Surrogate-model predictions

polar orthorhombic HfO2, interstitial Li atom in the first coordination shell of Mg on the Hf sublattice | ML-predicted HSE06 | binding energy evaluated at mid-gap: 1.04 eV
4H-SiC, single Na interstitial next to the P_C substitutional defect | estimated HSE06 | fixed-charge binding energy (q = +2): -0.33 eV
monoclinic ZrO2 (P21/c), complex of an interstitial Cl atom and F occupying one O site at nearest-neighbour separation | estimated HSE06 | binding energy of the -1 complex: 0.54 eV